These calculated values have been blurred a little, so none is exact.

According to approximate r²SCAN, the E_seg per defect for a (20-21) grain boundary in Ru with S in hole 1 and N for its roomy atom equals about -0.9 eV.
For reference, the approximate r²SCAN E_seg per defect for the Rh Σ9(114) GB with interstitial Si (site 2), interstitial B (site 3) and substitutional B (small-volume site) is about 0.1 eV.
Our approximate r2SCAN (Ansatz, relaxing) estimate of the E_seg per defect for a (101̄1) grain boundary in Ru with a vacancy at the loose site in a 2-fold supercell is about 0.51 eV.
The short answer is that the approximate r2SCAN (VASP, on a learned potential's structure, coarse mesh) E_seg per defect for the Rh Σ5(210) grain boundary co-doped with one B atom in void 1 and one P atom in place of Rh at the roomy site is about -1.32 eV.
This section concerns a Σ5(210) grain boundary in Cu with S in hole 1 and S for its roomy atom, whose E_seg per defect in approximate HSE06 (Ansatz, on a learned potential's structure, mesh ang: 32) is -1.5 eV.
